Neural-network predictions for possibly hypothetical materials:

Formula; Symmetry; Theory; Result
tetragonal Sc₂GeAs; P4/mmm; ML-r2SCAN; ΔEf -1.1 eV atom⁻¹
monoclinic MgBe₂CO; C2/m; ML-r2SCAN; me* 0.5 m_e